Estimates, from a fitted model

For each compound: ML-estimated high-frequency dielectric constant; ML-estimated volume per atom [Å^3]; ML-estimated maximum zone-centre phonon frequency [cm⁻¹]; ML-estimated shear modulus [GPa]
RbNaMo₃O₁₀ (rubidium sodium molybdenum oxide): 3.53 15.4 993 17.5
ZnSb₂Se₄: 11.4 26 240 14.1
Sm₂Cr₂Pr₂O₉ (samarium chromium praseodymium oxide): 4.60 12.9 695 86
LuScO₃ (lutetium scandium oxide): 4.16 12.0 668 92
Ho₂SbI₉: 5.1 42 181 7.2
La₄Zr₂NiS₁₁ (lanthanum zirconium nickel sulfide): 7.9 22 379 35.1
HoScBi4O9: 5.4 15.2 691 41.0
Mg2Ca(BS3)2: 4.55 19.7 861 24.7